* Ga2Co3B2 (31-1) surface (space group P2/c, no. 13): ML-RPBE E_ad of N using RPBE -0.08 eV
* Cd2Ni2MgGd2 (010) surface (space group Cmmm, no. 65): ML-RPBE *OOH adsorption energy ΔE from RPBE 2.14 eV
* Sc2Y2N3 (31-1) surface (space group C2/m, no. 12): an ML model of the study of adsorption in HSE06 (starting from r2SCAN's structures) HSE06-calculated hydrogen adsorption energy ΔE_H -1.06 eV
* TaCu3Te4 (001) surface (space group P-42m, no. 111): an ML model of the study of adsorption in HSE06+D4 (starting from r2SCAN+rVV10's structures) E_ads of CO (HSE06+D4) -1.00 eV
* TiCaSrO4 (010) surface (space group P2_1/c, no. 14): an ML model of the study of adsorption in HSE06 (starting from r2SCAN's structures) ΔE_ads(OH) at the HSE06 level 1.23 eV
* Pd5InGe (space group P4/mmm), (112) surface: ML-RPBE E_ad of O using RPBE 1.27 eV
* Zn3V4Hf2C3 (102) surface (space group Pmmn, no. 59): an ML model of the study of adsorption in HSE06+D4 (starting from r2SCAN's structures) ΔE_ads of H (HSE06-D4) -1.33 eV
* Ge3Ag (space group P4/nmm), (001) surface: ML-DFT (r2SCAN) ΔE_H2O* (r2SCAN) -0.30 eV
* Nb2RhTe4 (space group C2/m), (101) surface: an ML model of the study of adsorption in HSE06 (starting from r2SCAN's structures) ΔE_ads(HCOO) at the HSE06 level -1.31 eV
* NiLaB (102) surface (space group I4_1/acd, no. 142): an ML model of the study of adsorption in HSE06+D4 (starting from r2SCAN's structures) ΔE_ads of N (HSE06-D4) -2.21 eV
* Li2NpO5B (100) surface (space group Cmcm, no. 63): an ML model of the study of adsorption in HSE06+D4 (starting from r2SCAN's structures) ΔE_ads of S (HSE06-D4) 0.68 eV
* Ag3Br4 (space group I41/amd), (001) surface: ML-RPBE *OOH adsorption energy ΔE from RPBE 4.75 eV